Surrogate-model predictions

[ML-estimated r2SCAN+rVV10] Cmcm CsCuO(110) on P63mc AlN(10-10): work of separation W_sep = 0.73 J m⁻²
[ML-estimated r2SCAN+rVV10] tetragonal Co2B(110) on cubic Bi2Ir2O7(111): work of separation W_sep = 3.12 J m⁻²
[ML-estimated r2SCAN+rVV10] hexagonal Ti(0001) on cubic ScNi2(100): work of separation W_sep = 4.23 J m⁻²
[ML-estimated r2SCAN+rVV10] hexagonal Pt2B(10-10) on orthorhombic CaH2(001) (remark: this method failed a lab check: work of separation): work of separation W_sep = 2.01 J m⁻²
[ML-estimated r2SCAN+rVV10] cubic GaN(110) on orthorhombic CaBr2(110): work of separation W_sep = 0.42 J m⁻²
[ML-estimated r2SCAN+rVV10] TiSi2(010) (Fddd) on orthorhombic BaPdS2(110) (remark: this method failed a lab check: work of separation): work of separation W_sep = 1.13 J m⁻²
[ML-estimated r2SCAN+rVV10] orthorhombic ZrGe2(001) on tetragonal Hf5Te4(110): work of separation W_sep = 1.76 J m⁻²
[ML-estimated r2SCAN+rVV10] tetragonal Tb2O2Te(103) on rhombohedral Bi2Te3(0001): work of separation W_sep = 0.38 J m⁻²
[ML-estimated r2SCAN+rVV10] tetragonal TaO2(110) on HfO2(010) (Pbca) (remark: this method failed a lab check: work of separation): work of separation W_sep = 1.78 J m⁻²
[ML-estimated r2SCAN+rVV10] cubic LiTl(100) on rhombohedral Mo3Te4(01-12): work of separation W_sep = 1.17 J m⁻²
[ML-estimated r2SCAN+rVV10] tetragonal FePt(001) on orthorhombic Hf3AlN(001): work of separation W_sep = 4.22 J m⁻²
[ML-estimated r2SCAN+rVV10] rhombohedral LiPb(01-12) on orthorhombic CaB2O4(001) (remark: this method failed a lab check: work of separation): work of separation W_sep = 0.43 J m⁻²